| Formula | Symmetry | Case | Functional | Remark | Result |
|---|---|---|---|---|---|
| La2Co3NiP4 | P-4m2 | - | ML-DFT-r2SCAN | - | energy of formation -0.98 eV per atom |
| AlScO2F2 | R3m | (01-12) surface | ML-DFT-r2SCAN | - | surface energy 1.04 J/m² |
| amorphous Bi7Ag6Te87 | - | - | ML-r2SCAN+rVV10 | a learned potential made the glass | density 6.15 g/cm³ |
| crystalline In<sub>3</sub>AlN<sub>4</sub> gate on HfO<sub>2</sub>, with 7 O/nm² at the interface | - | - | ML-DFT-r2SCAN | a learned potential made the glass | unrelaxed work of separation 3.16 J/m² |
| Si<sub>30.7</sub>B<sub>9.7</sub>O<sub>26.8</sub>N<sub>32.8</sub> glass | - | - | ML-r2SCAN+rVV10 | a learned potential made the glass | density 2.57 g/cm³ |
| tetragonal ZnHgGe<sub>2</sub>Sb<sub>4</sub> | No. 82 | (101) facet | ML-DFT-r2SCAN | - | surface energy 0.48 J/m² |
| tetragonal AlMg<sub>2</sub>AgTe<sub>4</sub> | No. 121 | magnesium vacancy, Δμ at the growth limit of lowest defect ΔH<sub>f</sub> | ML-r2SCAN+rVV10 with HSE06 band edges | further charges may be stable | formation energy with Fermi level in mid gap 0.77 eV |
| crystalline Mo<sub>3</sub>AlC<sub>4</sub> gate on Al<sub>2</sub>O<sub>3</sub>, with 7 O/nm² at the interface | - | - | ML-DFT-r2SCAN | a learned potential made the glass; this method failed a lab check | effective work function 4.61 eV |
| rhombohedral RuCu<sub>2</sub>Cl<sub>6</sub> | No. 148 | - | ML-r2SCAN+rVV10 | - | energy of formation -0.75 eV per atom |
| InGaP (In content 31.25%)/In<sub>0.125</sub>Al<sub>0.25</sub>Ga<sub>0.625</sub>P heterojunction on a (001) GaAs<sub>0.5625</sub>P<sub>0.4375</sub> substrate | - | - | ML-HSE06 with spin–orbit coupling | this method failed a lab check | hole barrier from the first layer into the second 0.12 eV |
| amorphous Si46Ta29Sr25 oxynitride with 40% N | - | - | ML-DFT-r2SCAN | a learned potential made the glass | formation energy -2.24 eV/atom |
| Co5Os | C2/m | (11-2) surface | ML-DFT-r2SCAN | - | work function 5.11 eV |
| monoclinic CaTiGa<sub>2</sub>O<sub>6</sub> | No. 11 | - | ML-DFT-r2SCAN | without LO-TO splitting | top optical phonon 789 cm⁻¹ |
| orthorhombic Ca<sub>2</sub>MgS<sub>3</sub> | No. 36 | temperature: 300 | ML-DFT-r2SCAN | - | mean lattice thermal conductivity with one isotope of each element at 300 K by the Boltzmann equation in r2SCAN 7.8 W/(m K) |
| orthorhombic yttrium oxycarbonate | No. 63 | - | ML-DFT-r2SCAN | - | mean electron mass 1.31 electron masses |
| amorphous Ge22Si10Sb21Te47 | - | - | ML-r2SCAN+rVV10 | a learned potential made the glass | density 5.34 g/cm³ |
| trigonal SnSrTeO<sub>6</sub> | No. 149 | fluorine at the oxygen position | ML-DFT-HSE06 | further charges may be stable | transition level above valence band (0/-1) 3.66 eV |
| monoclinic Sr<sub>2</sub>Sb<sub>2</sub>S<sub>6</sub> | No. 14 | (101) facet, from the bulk band edges | ML-DFT-r2SCAN | - | ionization potential 4.97 eV |
| hexagonal Hg<sub>2</sub>GeBi<sub>4</sub>Sb<sub>4</sub>Te<sub>2</sub>Se | No. 187 | - | ML-DFT-HSE06 | - | predicted band gap 0.00 eV |
| orthorhombic Cu<sub>2</sub>SiS<sub>3</sub> | No. 36 | oxygen interstitial, Δμ at the growth limit of lowest defect ΔH<sub>f</sub> | ML-r2SCAN with HSE06 band edges | further charges may be stable | formation energy with Fermi level in mid gap 2.31 eV |
| MgTi<sub>2</sub>O<sub>5</sub>(001)/Bi<sub>4</sub>Ge<sub>3</sub>O<sub>12</sub>(110) junction | - | - | ML-r2SCAN+rVV10 with HSE06 band edges | - | valence offset (film less substrate) -0.22 eV |
| monolayer GaS contacted by Ru(10-10) | - | - | ML-r2SCAN+rVV10 with HSE06 band edges | this method failed a lab check | electron barrier 0.90 eV |
| In<sub>0.125</sub>Al<sub>0.8125</sub>Ga<sub>0.0625</sub>N/AlGaN (Al content 93.75%) heterojunction on a (0001) ZnO substrate | - | - | ML-HSE06 with spin–orbit coupling | this method failed a lab check | hole barrier from the first layer into the second 0.02 eV |
| Er<sub>5</sub>Si<sub>3</sub> contact to ZnO(10-10) | - | - | ML-DFT-r2SCAN | - | interface energy -4.20 J/m² |